# Estimates from a network trained on simulations for real and hypothetical materials

crystal  symmetry  case  method  work function [eV]
Ca3Tl  Pnma  (201) surface  ML-DFT-r2SCAN  2.94
CuAg2P  P-1  (101) surface  ML-DFT-r2SCAN  4.53